Rough figures, taken from calculations and perturbed at random.

Approximate r2SCAN with HSE06 band edges predicts the electron injection barrier for a TiIr3/InP (001) Schottky junction (remark: this method failed its lab check) to be about 0.50 eV.
Density functional theory with approximate r2SCAN+rVV10 puts the interfacial cleavage energy for Ag (111) in contact with Mo-terminated Mo3Si (110) (A15 structure) at about 2.88 J m-2.
The approximate HSE value of the binding energy (positive means attraction) for neutral defects for an oxygen interstitial neighboring a zirconium atom occupying a lanthanum lattice site in A-La2O3 (remark: a level of Zr_La(0) may be missing) is about 2.85 eV.
For the InAlAs (In content 12.5%)/In0.25Al0.125Ga0.625P heterojunction, pseudomorphic on GaAs(001), the Ev(In0.125Al0.875As) - Ev(In0.25Al0.125Ga0.625P) expected from approximate HSE06 + SOC is about -0.07 eV.
The approximate r²SCAN functional places the relative energy of an interstitial in the bulk of GaAs (main interface site as zero) for interstitial Na at the GaAs/Ge(110) interface (1.46·10¹⁴ at./cm²) at about 0.07 eV.
The approximate r2SCAN (Ansatz, on VASP's structure, spin orbit: False) prediction for the segregation energy relative to the bulk of the Sn dopant occupying Si site 2 in plane 1 of an amorphous Ti0.50Si0.50 contact to Si (2 Ti and 2 Si nearest neighbors, sample 10) is about -0.4 eV.
The approximate HSE result for the (+1/0) donor level above the valence band of a hydrogen interstitial defect neighboring a nitrogen atom occupying an oxygen lattice site in α-quartz SiO2 is about 1.27 eV.
For the ZnSeTe (Te content 31.25%)/HgMgS (Hg content 18.75%) heterojunction, pseudomorphic on Hg0.4375Mg0.5625S(001), approximate HSE06 + SOC gives the Ev(ZnSe0.6875Te0.3125) - Ev(Hg0.1875Mg0.8125S) as 1.3 eV.
For the segregation energy relative to the bulk for Ga for Si in plane 2 (site 6, with 2 Ti and 4 Si as neighbours) at a contact of amorphous Ti0.50Si0.50 on Si, wide sample 3, the approximate r2SCAN (VASP, unrelaxed) value is about -0.97 eV.
The approximate HSE functional places the metastable (0/−1) acceptor level below the conduction band for a hydrogen interstitial defect in GaSb-I (remark: the host may rearrange around H_i(-1)) at 0.3 eV.
The approximate HSE binding energy (positive means attraction) for neutral defects for a tin atom occupying an indium lattice site neighboring a hafnium atom occupying an indium lattice site in bixbyite In2O3 is about -0.4 eV.
Evaluating the change in n-type Schottky barrier height for B substituting for Si in plane 4 (site 4, 4 Si neighbors) at the a-Ti0.50Si0.50/Si interface, sample 14 with approximate HSE06 + SOC gives about 0.59 eV.
Approximate r2SCAN with HSE06 band edges hole injection barrier for Sr3Pt on amorphous SiO2 (remark: a learned potential made the glass; doubtful): 6.7 eV.
Approximate r²SCAN predicts the binding energy (positive means attraction) for (Hf_Zr-Vac_O)^0 from Hf_Zr^0 + Vac_O^0 for an oxygen vacancy defect neighboring a hafnium atom occupying a zirconium lattice site in monoclinic ZrO2 (P21/c, monoclinic) to be about -0.42 eV.
If you need the Ec(Si0.5Ge0.5) - Ec(Ge) for the interface between the Si0.5Ge0.5 film and the Ge(001) substrate (remark: the alloy is an ordered stand-in), approximate r²SCAN gives about -0.2 eV.
